Estimated by a model fitted to DFT

{"compound": "h-BN", "space_group": "P63/mmc", "system": "Fe on B's site next to Mg on B's site", "method": "ML-estimated HSE06 hybrid DFT", "Eb (positive = bound) for (Fe_{B}-Mg_{B})^{0} from Fe_{B}^{0} + Mg_{B}^{0} [eV]": 1.16}
{"compound": "4H-silicon carbide", "system": "complex of palladium replacing silicon and arsenic replacing silicon", "method": "ML-estimated HSE06 hybrid DFT", "Eb (positive = bound) for (As_{Si}-Pd_{Si})^{0} from As_{Si}^{+1} + Pd_{Si}^{-1} [eV]": 0.44}
{"compound": "fluorite calcium fluoride", "system": "complex of zinc replacing calcium and aluminum replacing calcium", "method": "ML-HSE06 hybrid DFT", "remark": "shallow levels aren't counted", "transition level ε(+1/−1) measured from the VBM [eV]": 7.52}
{"compound": "zinc-blende indium phosphide", "space_group": "F-43m, no. 216", "system": "complex of interstitial manganese and interstitial fluorine", "method": "ML-predicted HSE06 hybrid DFT", "Eb (positive = bound) for Fermi level at the conduction band minimum [eV]": 0.36}
{"compound": "diamond (carbon)", "system": "complex of interstitial cobalt and a substitutional germanium impurity", "method": "surrogate HSE06 hybrid DFT", "Eb (positive = bound) for Fermi level in the middle of the gap [eV]": -0.19}
{"compound": "cubic indium oxide", "system": "complex of selenium replacing oxygen and magnesium replacing indium", "method": "ML-estimated HSE06 hybrid DFT", "Eb (positive = bound) for Fermi level at the conduction band minimum [eV]": 0.24}
{"compound": "HZO", "space_group": "Pc, no. 7", "system": "complex of an oxygen-on-zirconium antisite and iodine replacing oxygen, ordered alloy", "method": "ML-HSE06 hybrid DFT", "remark": "shallow levels aren't counted", "transition level ε(−1/−2) measured from the VBM [eV]": 3.98}
{"compound": "diamond-cubic germanium", "system": "complex of the vacancy and a substitutional palladium impurity", "method": "ML-predicted HSE06 hybrid DFT", "Eb (positive = bound) for neutral defects [eV]": 1.5}
{"compound": "β-silicon nitride", "system": "complex of a missing silicon atom and sodium replacing silicon", "method": "surrogate HSE06 hybrid DFT", "remark": "shallow levels aren't counted", "transition level ε(−1/−2) measured from the VBM [eV]": 2.07}
{"compound": "rhombohedral lanthanum aluminate", "space_group": "R-3c, no. 167", "system": "complex of interstitial manganese and bromine replacing oxygen", "method": "estimated HSE06 hybrid DFT", "remark": "shallow levels aren't counted", "transition level ε(+1/0) measured from the VBM [eV]": 4.68}
{"compound": "disilicon dinitride oxide", "space_group": "Cmc21, no. 36", "system": "complex of yttrium replacing silicon and selenium replacing oxygen", "method": "estimated HSE06 hybrid DFT", "Eb (positive = bound) for neutral defects [eV]": 1.54}
{"compound": "alpha-quartz germanium dioxide", "space_group": "P3121, no. 152", "system": "complex of scandium replacing germanium and phosphorus replacing oxygen", "method": "ML-HSE06 hybrid DFT", "Eb (positive = bound) for (P_{O}-Sc_{Ge})^{+2} from P_{O}^{+2} + Sc_{Ge}^{0} [eV]": 3.87}
{"compound": "alpha-quartz SiO2", "space_group": "P3221", "system": "Zr on Si's site next to interstitial Be", "method": "surrogate HSE06 hybrid DFT", "Eb (positive = bound) for Fermi level at the valence band maximum [eV]": 0.39}
{"compound": "CuAu-I ordered InGaAs2", "space_group": "P-4m2, no. 115", "system": "complex of tantalum replacing gallium and silicon replacing gallium, ordered alloy", "method": "surrogate HSE06 hybrid DFT", "Eb (positive = bound) for neutral defects [eV]": 0.04}
{"compound": "ceria (CeO2)", "space_group": "Fm-3m", "system": "vacancy of O next to interstitial F", "method": "ML-predicted HSE06 hybrid DFT", "Eb (positive = bound) for (V_{O}-F_{i})^{0} from V_{O}^{+1} + F_{i}^{-1} [eV]": 0.89}
{"compound": "IGZO", "space_group": "P2/m, no. 10", "system": "complex of interstitial manganese and tin replacing gallium, ordered alloy", "method": "ML-predicted HSE06 hybrid DFT", "Eb (positive = bound) for (Sn_{Ga}-Mn_{i})^{+3} from Sn_{Ga}^{+1} + Mn_{i}^{+2} [eV]": -0.98}